Machine-learning estimates, not calculations

zinc-blende SiGe, nearest-neighbor pair of interstitial copper and cadmium in place of one germanium atom, an ordered alloy by surrogate HSE06 => binding energy associated with Cd_Ge(-1) + Cu_i(+1) → Cd_Ge–Cu_i(0) 0.78 eV
baddeleyite-type HfO2, one Se atom in place of a host O atom immediately neighbouring one Zr atom in place of a host Hf atom by estimated HSE06 => complex binding energy for total charge -1 0.3 eV
hexagonal BN, H_i defect adjacent to Na substituting for B by ML-HSE06 => binding energy associated with Na_B(-2) + H_i(+1) → Na_B–H_i(-1) 4.93 eV
diamond-cubic Ge (Fd-3m), In on the Ge site next to Te at a Ge site by ML-predicted HSE06 => neutral complex dissociation energy 1.63 eV
zinc-blende GaP, Cl_P substitutional defect with substitutional Be on the Ga site as its nearest neighbour by estimated HSE06 => binding energy (positive if they attract) (Be_Ga(-1) + Cl_P(+2) → Be_Ga–Cl_P(+1)) 1.2 eV
bixbyite In2O3, F_i defect as a nearest neighbour of an empty O lattice site by estimated HSE06 => neutral binding energy 3.04 eV
tetragonal SrTiO3 (I4/mcm), one Mg atom in place of a host Ti atom paired with a single P atom replacing Sr at nearest-neighbour distance by estimated HSE06 => complex binding energy, Mg_Ti(-2) + P_Sr(+1) → Mg_Ti–P_Sr(-1) 0.36 eV
wurtzite GaN (P63mc), Re_Ga-Ti_Ga complex by estimated HSE06 => binding energy (positive if they attract) (Re_Ga(-1) + Ti_Ga(0) → Re_Ga–Ti_Ga(-1)) 0.58 eV